crystal; theory; remark; ΔVT [V]
stack with a mixed oxide of aluminum (75%) and yttrium (25%) between amorphous SiO2 and amorphous HfO2; ML-r²SCAN; "a learned potential made the glass; this method failed a lab check; the HfO2 is largely crystalline"; -0.021
stack with a mixed oxide of indium (50%) and sodium (50%) between amorphous SiO2 and amorphous HfO2; ML-r²SCAN; "a learned potential made the glass; this method failed a lab check; the HfO2 is largely crystalline"; -0.976
stack with a mixed oxide of dysprosium (50%) and thulium (50%) between amorphous SiO2 and amorphous HfO2; ML-r²SCAN; "a learned potential made the glass; this method failed a lab check; the HfO2 is largely crystalline"; -0.316
stack with a mixed oxide of sodium (50%) and tantalum (50%) between amorphous SiO2 and amorphous HfO2; ML-r²SCAN; "a learned potential made the glass; this method failed a lab check; the HfO2 is largely crystalline"; -0.982
a-SiO2/a-HfO2 (oxide layer: 50% Sc + 50% Ta, 10.9×10¹⁴ cations/cm²); ML-r²SCAN; "a learned potential made the glass; this method failed a lab check; the HfO2 is largely crystalline"; -0.094
stack with a mixed oxide of uranium (75%) and cerium (25%) between amorphous SiO2 and amorphous HfO2; ML-r²SCAN; "a learned potential made the glass; this method failed a lab check; the HfO2 is largely crystalline"; -0.337
amorphous SiO2/HfO2 with an oxide layer of 50% Rb and 50% Li; ML-r²SCAN; "a learned potential made the glass; this method failed a lab check; the HfO2 is largely crystalline"; -1.647
stack with a mixed oxide of tin (75%) and samarium (25%) between amorphous SiO2 and amorphous HfO2; ML-r²SCAN; "a learned potential made the glass; this method failed a lab check; the HfO2 is largely crystalline"; -0.137
stack with a mixed oxide of calcium (50%) and radium (50%) between amorphous SiO2 and amorphous HfO2; ML-r²SCAN; "a learned potential made the glass; this method failed a lab check; the HfO2 is largely crystalline"; -1.051
stack with a mixed oxide of cerium (75%) and scandium (25%) between amorphous SiO2 and amorphous HfO2; ML-r²SCAN; "a learned potential made the glass; this method failed a lab check; the HfO2 is largely crystalline"; -0.438
stack with a mixed oxide of thallium (75%) and gallium (25%) between amorphous SiO2 and amorphous HfO2; ML-r²SCAN; "a learned potential made the glass; this method failed a lab check; the HfO2 is largely crystalline"; -1.036
stack with a mixed oxide of thulium (75%) and beryllium (25%) between amorphous SiO2 and amorphous HfO2; ML-r²SCAN; "a learned potential made the glass; this method failed a lab check; the HfO2 is largely crystalline"; -0.208
stack with a mixed oxide of uranium (75%) and scandium (25%) between amorphous SiO2 and amorphous HfO2; ML-r²SCAN; "a learned potential made the glass; this method failed a lab check; the HfO2 is largely crystalline"; -0.176
amorphous SiO2/HfO2 with an oxide layer of 75% Ga and 25% P; ML-r²SCAN; "a learned potential made the glass; this method failed a lab check; the HfO2 is largely crystalline"; -0.002
stack with a mixed oxide of beryllium (75%) and germanium (25%) between amorphous SiO2 and amorphous HfO2; ML-r²SCAN; "a learned potential made the glass; this method failed a lab check; the HfO2 is largely crystalline"; 0.133
stack with a mixed oxide of promethium (75%) and molybdenum (25%) between amorphous SiO2 and amorphous HfO2; ML-r²SCAN; "a learned potential made the glass; this method failed a lab check; the HfO2 is largely crystalline"; -0.423
stack with a mixed oxide of magnesium (75%) and beryllium (25%) between amorphous SiO2 and amorphous HfO2; ML-r²SCAN; "a learned potential made the glass; this method failed a lab check; the HfO2 is largely crystalline"; -0.259
amorphous SiO2/HfO2 with an oxide layer of B, at 3.6×10¹⁴ cations/cm²; ML-r²SCAN; "a learned potential made the glass; this method failed a lab check; the HfO2 is largely crystalline"; -0.140
stack with a mixed oxide of thorium (75%) and gadolinium (25%) between amorphous SiO2 and amorphous HfO2; ML-r²SCAN; "a learned potential made the glass; this method failed a lab check; the HfO2 is largely crystalline"; -0.398
stack with a mixed oxide of gadolinium (50%) and strontium (50%) between amorphous SiO2 and amorphous HfO2; ML-r²SCAN; "a learned potential made the glass; this method failed a lab check; the HfO2 is largely crystalline"; -0.859
amorphous SiO2/HfO2 with an oxide layer of 50% V and 50% P; ML-r²SCAN; "a learned potential made the glass; this method failed a lab check; the HfO2 is largely crystalline"; -0.370
amorphous SiO2/HfO2 with an oxide layer of 75% Sc and 25% La; ML-r²SCAN; "a learned potential made the glass; this method failed a lab check; the HfO2 is largely crystalline"; -0.282
stack with a mixed oxide of uranium (75%) and lutetium (25%) between amorphous SiO2 and amorphous HfO2; ML-r²SCAN; "a learned potential made the glass; this method failed a lab check; the HfO2 is largely crystalline"; -0.140
stack with a mixed oxide of thulium (75%) and aluminum (25%) between amorphous SiO2 and amorphous HfO2; ML-r²SCAN; "a learned potential made the glass; this method failed a lab check; the HfO2 is largely crystalline"; -0.184
stack with a mixed oxide of dysprosium (75%) and rubidium (25%) between amorphous SiO2 and amorphous HfO2; ML-r²SCAN; "a learned potential made the glass; this method failed a lab check; the HfO2 is largely crystalline"; -0.798
stack with a mixed oxide of neodymium (75%) and tungsten (25%) between amorphous SiO2 and amorphous HfO2; ML-r²SCAN; "a learned potential made the glass; this method failed a lab check; the HfO2 is largely crystalline"; -0.427
stack with a mixed oxide of lithium (75%) and aluminum (25%) between amorphous SiO2 and amorphous HfO2; ML-r²SCAN; "a learned potential made the glass; this method failed a lab check; the HfO2 is largely crystalline"; -0.674
stack with a mixed oxide of gallium (50%) and samarium (50%) between amorphous SiO2 and amorphous HfO2; ML-r²SCAN; "a learned potential made the glass; this method failed a lab check; the HfO2 is largely crystalline"; -0.249
amorphous SiO2/HfO2 with an oxide layer of 75% Ti and 25% Na; ML-r²SCAN; "a learned potential made the glass; this method failed a lab check; the HfO2 is largely crystalline"; -0.597
stack with a mixed oxide of boron (50%) and calcium (50%) between amorphous SiO2 and amorphous HfO2; ML-r²SCAN; "a learned potential made the glass; this method failed a lab check; the HfO2 is largely crystalline"; -0.605
amorphous SiO2/HfO2 with an oxide layer of 75% Ga and 25% Pb; ML-r²SCAN; "a learned potential made the glass; this method failed a lab check; the HfO2 is largely crystalline"; -0.269
a-SiO2/a-HfO2 (oxide layer: 50% Be + 50% Tm, 3.6×10¹⁴ cations/cm²); ML-r²SCAN; "a learned potential made the glass; this method failed a lab check; the HfO2 is largely crystalline"; -0.133